ML estimates

At the ML-vdW-DF3-opt2 level, Y2SiBi12Te4 (R-3m) shows a predicted electronic band gap of 0.00 eV.
According to ML-r2SCAN with HSE06 band edges, a Sc_Al center in Sr2Al2O5 (Ima2) (in the growth that favours it most) (remark: further charges may be stable) has a formation energy with the Fermi level at midgap of -0.02 eV.
According to ML-r2SCAN+rVV10 with HSE06 band edges, P42/mnm TiO2(110)/P-3m1 CaMg2Sb2(10-11) has a valence band offset ΔE_v (positive if lower in CaMg2Sb2) of -3.22 eV.
At the ML-r2SCAN, quasi-harmonic to first order level, Y3V16CrB7 (Immm) shows a direction-averaged linear expansion coefficient α_L(300 K) computed with the r2SCAN functional of 6.9 ×10⁻⁶ K⁻¹.